Estimates, from a fitted model

# ML-estimated band gap [electronvolts]; ML-estimated high-frequency dielectric constant; ML-estimated ε_0; ML-estimated incompressibility [GPa]; ML-estimated coefficient of thermal conductivity [W/(cm K)]
O4Zr19K19Hg7N4Se19 = 0.85 8.1 13.2 54 0.0113
In4SnSe7 (Pc) = 1.88 7.3 18.2 27 0.0070
InHg4As2.44Br3.56 = 1.74 7.1 17.5 25 0.00455
La0.1Nd0.9Tm3S6 = 2.25 6.5 17.6 79 0.0140
Si1.5Ge1.5Bi3O10.5 = 3.52 4.32 23.8 80 0.0160
Nd0.3La0.7P2 = 0.70 12.9 22.8 70 0.0172
La3SnAgS7 = 2.41 6.2 15.9 59 0.0089
GaO = 3.39 3.95 7.8 100 0.201